Machine-learning estimates, not calculations

Calculations on a nearest-neighbor Br(N)–S(N) pair in h-boron nitride (space group P6_3/mmc, hexagonal) with ML-estimated HSE06 hybrid DFT (remark: shallow levels aren't counted) yield an E_c − ε(0/1−) of 0.37 eV.

Calculations on niobium at the tin position neighboring rhenium at the tin position in tetragonal rutile SnO2 with surrogate HSE06 hybrid DFT (remark: shallow levels aren't counted) yield an E_c − ε(3+/2+) of 0.93 eV.